Estimates, from a fitted model

Table. ML-estimated highest optical phonon frequency [cm⁻¹].
Lu3La2V3O15 = 902
SrMnS2 = 308
ScKSe2 = 266
Na2PtSi2 = 525
SrKF3 = 340
GeP2 = 427
Al2GeO5 = 985
NaLaO2 = 446
C0.99O0.01 (space group Fd-3m) = 1351
Ga2Y4N = 437
Fe9SbP4O21 = 1117
K6CrCo4Ag2F19 = 564
GaN0.9997C0.0003 = 688
Ti2MgBa2O7 = 806
Bi11CoPd14 = 184
PbNaBr4Cl = 249
Mn5As3 = 262
SbGaTe3 = 220
C3K = 2333
CaMnPt2O6 = 657
WCrCoS7 = 485
CoSr2O3 = 593
V2O2.96N0.04 = 679
ZnMg2TeO6 = 732
H7IN2 = 3458
K2Na0.9Li0.1AlF6 = 606
Gd2Ba3Ge4 = 209
Ag1.99Se0.97Te0.03 = 199
NbKOF4 = 938
MnO0.7S0.3 = 404
SrNi3Mo4O15 = 929
Cs1.25Rb0.75HgBr4 = 199